Surrogate-model predictions

ferroelectric orthorhombic HfO₂, Ti_Hf–In_Hf complex
functional: ML-estimated HSE06 hybrid DFT
pairing energy for In_Hf¹⁻ + Ti_Hf¹⁻ ⇌ (In_Hf-Ti_Hf)²⁻ (positive if bound): -0.1 eV

4H-SiC, Na in an interstitial position next to vanadium on the Si site
functional: estimated HSE06 hybrid DFT
remark: shallow levels aren't counted
(1+/2+) double donor level above the valence band: 0.64 eV

baddeleyite (ZrO₂), V_O–P_Zr complex
functional: ML-HSE06 hybrid DFT
pairing energy for Fermi level at the host's own trapped hole's level (positive if bound): 0.44 eV

diamond-cubic Ge in Fd-3m, Cuᵢ–C_Ge complex
functional: ML-predicted HSE06 hybrid DFT
pairing energy for C_Ge⁰ + Cuᵢ¹⁺ ⇌ (C_Ge-Cuᵢ)¹⁺ (positive if bound): 0.03 eV

rutile GeO₂ in P4₂/mnm, diffusion of interstitial C, q = +2
functional: ML-predicted r2SCAN meta-GGA
migration barrier: 1.68 eV

corundum (Al₂O₃), Be_Al–Ba_Al complex
functional: ML-predicted HSE06 hybrid DFT
remark: shallow levels aren't counted
(1+/2+) double donor level above the valence band: 0.7 eV

2H-MoS₂, Mo_S–As_Mo complex
functional: surrogate HSE06 hybrid DFT
remark: shallow levels aren't counted
(1-/0) acceptor level above the valence band: 1.18 eV

BN in F-43m, C on B's site next to Cd on B's site
functional: ML-estimated HSE06 hybrid DFT
remark: shallow levels aren't counted
(0/1+) donor level above the valence band: 0.58 eV

cubic Sc₂O₃, Mg_Sc–C_O complex
functional: ML-estimated HSE06 hybrid DFT
pairing energy for C_O¹⁺ + Mg_Sc¹⁻ ⇌ (C_O-Mg_Sc)⁰ (positive if bound): 0.69 eV

α-quartz SiO₂ in P3₂21, V_Si–C_O complex
functional: estimated HSE06 hybrid DFT
remark: shallow levels aren't counted
(1-/0) acceptor level above the valence band: 4.58 eV

cubic Y₂O₃, Beᵢ–Hf_Y complex
functional: ML-predicted HSE06 hybrid DFT
remark: shallow levels aren't counted
(1-/0) acceptor level above the valence band: 5.43 eV

rock salt MgO in Fm-3m, diffusion of interstitial Ge, q = +4
functional: ML-predicted r2SCAN meta-GGA
migration barrier: 2.44 eV

zinc blende ZnS in F-43m, diffusion of interstitial Al, q = +3
functional: ML-estimated r2SCAN meta-GGA
migration barrier: 1.53 eV

zinc blende GaAs in F-43m, In_Ga–Ag_Ga complex
functional: surrogate HSE06 hybrid DFT
remark: shallow levels aren't counted
(1-/0) acceptor level above the valence band: 0.22 eV

monoclinic Ga₂O₃, Y_Ga–Cl_O complex
functional: ML-predicted HSE06 hybrid DFT
pairing energy for Cl_O¹⁺ + Y_Ga⁰ ⇌ (Cl_O-Y_Ga)¹⁺ (positive if bound): -0.15 eV

wurtzite AlN in P6₃mc, Zn_Al–Fe_Al complex
functional: surrogate HSE06 hybrid DFT
remark: shallow levels aren't counted
(0/1+) donor level above the valence band: 0.23 eV